Values estimated by a neural network for known or invented materials:

Q: What does ML-r2SCAN give for NASICON-type NaSn₂(PO₄)₃ (101̄4) (R3̄c, #167) (from the bulk band edges)?
A: The valence band maximum below the vacuum level is 7.85 eV.